Machine-learning estimates, not calculations

hexagonal MoSe2 (0001) with a tetragonal MoSi2 (001) overlayer by ML-estimated r2SCAN+rVV10 (remark: this method failed a lab check: work of separation) → interfacial work of separation 0.55 J m⁻²
α-AlAsO4 (0001) with an α-V2C (010) overlayer by ML-estimated r2SCAN+rVV10 (remark: this method failed a lab check: work of separation) → interfacial work of separation 3.29 J m⁻²
hexagonal Re (0001) with a trigonal Ag2F (01-11) overlayer by ML-estimated r2SCAN+rVV10 → interfacial work of separation 2.35 J m⁻²
tetragonal V3B2 (100) with a monoclinic MoO2 (10-1) overlayer by ML-estimated r2SCAN+rVV10 → interfacial work of separation 3.43 J m⁻²
CuAu (101) bonded to orthorhombic perovskite-structured LaInO3 (001) by ML-estimated r2SCAN+rVV10 (remark: this method failed a lab check: a work of adhesion's change between two substrates) → interfacial work of separation 1.12 J m⁻²
tetragonal PbClF (001) with a rhombohedral AgScO2 (01-12) overlayer by ML-estimated r2SCAN+rVV10 → interfacial work of separation 0.46 J m⁻²
α-V3S (110) with a cubic CoGa (110) overlayer by ML-estimated r2SCAN+rVV10 → interfacial work of separation 3.07 J m⁻²
Pb(111) on MoN-ended MoN(11−20) (δ-MoN structure) by ML-estimated r2SCAN+rVV10 (remark: this method has passed no lab check, and failed one on pairs that react) → interfacial work of separation 1.73 J m⁻²
Fm-3m Cu(100) on P-3m1 TiTe2(0001) by ML-estimated r2SCAN+rVV10 → interfacial work of separation 1.28 J m⁻²
tetragonal MnF2 (100) with a TiSi2 (010) (Fddd) overlayer by ML-estimated r2SCAN+rVV10 (remark: this method failed a lab check: work of separation) → interfacial work of separation 0.88 J m⁻²
cubic GaP (110) with a rock-salt KF (100) overlayer by ML-estimated r2SCAN+rVV10 → interfacial work of separation 0.27 J m⁻²
fcc Pt (111) with an orthorhombic Ta5B6 (010) overlayer by ML-estimated r2SCAN+rVV10 → interfacial work of separation 5.76 J m⁻²
scheelite CaWO4 (001) with an orthorhombic Rb2S3 (010) overlayer by ML-estimated r2SCAN+rVV10 → interfacial work of separation 0.52 J m⁻²
P4/nmm LaSF(001) on P63/mmc YSF(0001) by ML-estimated r2SCAN+rVV10 → interfacial work of separation 0.83 J m⁻²
fcc Ni (111) with a pyrite-type PdAs2 (110) overlayer by ML-estimated r2SCAN+rVV10 → interfacial work of separation 2.65 J m⁻²
tetragonal SrWO4 (112) with a C40 TaGe2 (10-10) overlayer by ML-estimated r2SCAN+rVV10 (remark: this method failed a lab check: work of separation) → interfacial work of separation 1.12 J m⁻²
tetragonal AgAlSe2 (110) with a hexagonal NbAu2 (11-20) overlayer by ML-estimated r2SCAN+rVV10 (remark: this method failed a lab check: work of separation) → interfacial work of separation 1.69 J m⁻²
Fe (110) bonded to B-ended aluminium diboride-structured ZrB2 (0001) by ML-estimated r2SCAN+rVV10 (remark: this method has passed no lab check, and failed one on pairs that react) → interfacial work of separation 5.28 J m⁻²
orthorhombic Au2O3 (110) with a cubic Fe (100) overlayer by ML-estimated r2SCAN+rVV10 (remark: this method failed a lab check: work of separation) → interfacial work of separation 4.62 J m⁻²
Fm-3m Co(111) on Pa-3 RuTe2(100) by ML-estimated r2SCAN+rVV10 (remark: this method failed a lab check: work of separation) → interfacial work of separation 1.76 J m⁻²
rhombohedral Y6WO12 (10-11) with a fcc Al (111) overlayer by ML-estimated r2SCAN+rVV10 (remark: this method failed a lab check: work of separation) → interfacial work of separation 1.59 J m⁻²
rhombohedral NaRhO2 (10-14) with a B2 VTc (100) overlayer by ML-estimated r2SCAN+rVV10 (remark: this method failed a lab check: work of separation) → interfacial work of separation 4.83 J m⁻²
Fd-3m LaRu2(111) on P6/mmm ThNi2(0001) by ML-estimated r2SCAN+rVV10 → interfacial work of separation 3.22 J m⁻²
cubic CsAu (100) with a cubic RbI (100) overlayer by ML-estimated r2SCAN+rVV10 → interfacial work of separation 0.24 J m⁻²
kagome CoSn (10-10) with a hexagonal Mg (10-11) overlayer by ML-estimated r2SCAN+rVV10 → interfacial work of separation 2.08 J m⁻²
Al (111) bonded to Al-ended 211 MAX-structured Ti2AlC (0001) by ML-estimated r2SCAN+rVV10 (remark: this method has passed no lab check, and failed one on pairs that react) → interfacial work of separation 2.07 J m⁻²
cubic Fe3O4 (110) with an anti-ThCr2Si2-type Gd2BiO2 (001) overlayer by ML-estimated r2SCAN+rVV10 → interfacial work of separation 2.95 J m⁻²
Mg (0001) bonded to N-ended ε-Fe2N-structured Ta2N (11−21) by ML-estimated r2SCAN+rVV10 (remark: this method has passed no lab check, and failed one on pairs that react) → interfacial work of separation 1.98 J m⁻²
CrB-type TaB (001) with an orthorhombic VB (010) overlayer by ML-estimated r2SCAN+rVV10 → interfacial work of separation 5.54 J m⁻²
tetragonal AgAlSe2 (101) with a tetragonal FePd (101) overlayer by ML-estimated r2SCAN+rVV10 (remark: this method failed a lab check: work of separation) → interfacial work of separation 1.44 J m⁻²
hexagonal Ti (0001) with a cubic YIr2 (100) overlayer by ML-estimated r2SCAN+rVV10 → interfacial work of separation 5.11 J m⁻²
hexagonal Tm (10-10) with a cubic HoTl (110) overlayer by ML-estimated r2SCAN+rVV10 → interfacial work of separation 2.18 J m⁻²